Machine-learning estimates, not calculations

surrogate r²SCAN+rVV10 run on R3m MoS2(0001) on Cmc21 Zn2PN3(100) finished: interface separation energy = 0.44 J/m^2
surrogate r²SCAN+rVV10 run on RbSmO2 (10-14) on a Ga2Se3 (010) substrate finished: interface separation energy = 0.8 J/m^2
surrogate r²SCAN+rVV10 run on Bi (0001) on a HfB2 (0001) substrate finished: interface separation energy = 2.09 J/m^2
surrogate r²SCAN+rVV10 run on LuRh2 (111) on a Cu3Al (100) substrate finished: interface separation energy = 3.92 J/m^2
surrogate r²SCAN+rVV10 run on Ca2Si (100) on a Mg2SiO4 (100) substrate finished: interface separation energy = 1.43 J/m^2
surrogate r²SCAN+rVV10 run on Im-3m Mo(110) on Pm-3m Sc3InN(100) finished: interface separation energy = 3.46 J/m^2
surrogate r²SCAN+rVV10 run on NiSi2 (110) on a Cr2O3 (10-11) substrate (remark: this method failed a lab check: work of separation) finished: interface separation energy = 1.58 J/m^2
surrogate r²SCAN+rVV10 run on Zr3O (0001) on a Nb2GaC (0001) substrate finished: interface separation energy = 4.82 J/m^2